ML-r2SCAN+rVV10 with HSE06 band edges predicts that Zr incorporated on the Y sublattice in BaYCuTe₃ (#63) (remark: further charges may be stable) has a transition level above valence band (0/-1) of 1.29 eV.
ML-r2SCAN with HSE06 band edges gives a Ca-site vacancy in CaSr₂P₂ (#164) (remark: further charges may be stable) a transition level above valence band (0/-1) of 0.27 eV.